ML-HSE06+SOC gives the In0.625Ga0.375As0.9375P0.0625–Al0.5625Ga0.4375As heterointerface on InP(001) (remark: this method failed a lab check) a valence band discontinuity ΔE_v (positive if higher in In0.625Ga0.375As0.9375P0.0625) of 0.14 eV.
ML-HSE06 predicts that Ba vacancy in BaCdSn2Se4 [P2/m] (remark: further charges may be stable) has a (0/−) level relative to the valence band maximum of 0.02 eV.
ML-r²SCAN predicts that the Ir_Y + Y_Ir antisite pair in YFe2IrB2 [R-3m] (charge: 0) has a formation energy of a close antisite pair of 4.53 eV.
ML-HSE06 gives LaB3O [I4/mmm] an estimated E_gap of 0.00 eV.
ML-r2SCAN+U gives SrCuCr2O8 [P-3m1] a m_h of 4.8 m_e.
ML-r2SCAN+rVV10 predicts that amorphous Si20.7B13.4Al5.2Nb3.9O13.1N43.8 (remark: a learned potential made the glass) has an E of 176 GPa.
ML-HSE06 gives SrLa3CdScO8 [Amm2] a high-frequency dielectric constant of 4.08.
ML-RPBE gives the (110) surface of PaTi3V2B3C [P4_132] an energy of nitrogen adsorption with the revised Perdew–Burke–Ernzerhof (RPBE) functional of -2.46 eV.
ML-r²SCAN gives CaB4O7 [Pmn2_1] a conduction-band effective mass of 1.98 m_e.
ML-r²SCAN predicts that SrCeAl4Ga4 [P4mm] has an electron-phonon resistivity at 300 K of 31.1 micro-ohm cm.
ML-r²SCAN gives LiZnAl3TiSi2O12 [C2] a modulus of rigidity (G) of 54 GPa.
ML-r²SCAN predicts that T-GdTaO4 (remark: without LO-TO splitting) has a highest phonon wavenumber at q = 0 (without LO–TO splitting) of 814 cm-1.
ML-r2SCAN+rVV10 predicts that amorphous Ge-Si-Te-As (18 at.% Si, 16 at.% Te and 15 at.% As, balance Ge) (remark: a learned potential made the glass) has an energy of formation of 0.12 eV per atom.
ML-r2SCAN+rVV10 with HSE06 band edges predicts that K(110) on a MgO(110) (rock salt structure) substrate has a Schottky barrier Φ_n of 2.41 eV.
an ML model of the study of a defect (r2SCAN+rVV10, against HSE06's band edges) predicts that N on the Te site (N_Te) in BiSb7Te12 [C2/m] (remark: further charges may be stable) has an energy of formation of the defect with the Fermi energy at the gap centre, in the growth limit that favours it of 2.63 eV.
ML-r2SCAN+rVV10 predicts that the (100) surface of CsP7 [Pbcm] (from the bulk band edges) has a VBM depth below vacuum of 4.47 eV.